Values estimated by a neural network for real and hypothetical materials (not calculations).

[ML-r²SCAN+rVV10] TaNbSe4 in C2/m: plasma frequency = 3.65 eV
[ML-DFT (r2SCAN)] Mg2Zr2(TeO6)(BO3)2 in C2: mean electron effective mass = 1.32 m_e